Approximate values from a learned model for known or invented materials:

LaPb3(110) contact to Ca3PN(110)
functional: ML-r²SCAN+rVV10 with HSE06 band edges
remark: this method failed a lab check
Φ_Bp: 0.6 eV

CaZrNi4Zn2 (P-6m2)
functional: ML-DFT-r2SCAN
volume-specific absorption cross-section σ_abs/V of a small sphere in H₂O (400–700 nm): 18 μm²/μm³

Si3Se (Cmcm, orthorhombic), Se-on-Si antisite (Se_{Si}), under the most favorable growth conditions for the defect
functional: ML-r²SCAN+rVV10 with HSE06 band edges
remark: further charges may be stable
defect formation energy at the valence band maximum (q = -1): 2.4 eV

Ga0.8125In0.1875Sb–Ga0.9375Al0.0625Sb heterointerface grown on InAs(001)
functional: ML-HSE06+SOC
estimated E_g(In0.1875Ga0.8125Sb): 0.44 eV

AuTl(NO3)2 (C2/c, monoclinic)
functional: ML-r²SCAN shifted to the HSE06 gap
RI (long-wavelength limit): 1.9

K4Na2AsP (P-6m2, hexagonal)
functional: ML-r²SCAN+rVV10
average volume per atom: 31 Å3/atom

rhodium tantalum telluride (RhTaTe4) (Cm, monoclinic)
functional: ML-r²SCAN+rVV10
elastic constant C13: 19 GPa

Zr-Ni-In compound Zr4Ni2In5 (P2/m, monoclinic)
functional: ML-DFT-r2SCAN
largest spin magnetic moment in an atom-centered sphere: 0.3 μ_B